Task: estimate the ML-r²SCAN result for amorphous SiO2/HfO2 with a mixed-oxide dipole layer (75% Gd, 25% Sn) (remark: a learned potential made the glass; this method failed a lab check; the HfO2 is largely crystalline).
Answer: gate threshold voltage shift -0.36 V